Surrogate-model predictions

1. P4/mmm Ba2Nb5O9(001) on P63/mmc YCuO2(11-22): estimated r2SCAN+rVV10 (remark: this method failed a lab check: work of separation) interfacial work of separation 1.86 J/m²
2. Ti3AlN(100)/ThTe(100): estimated r2SCAN+rVV10 interfacial work of separation 2.65 J/m²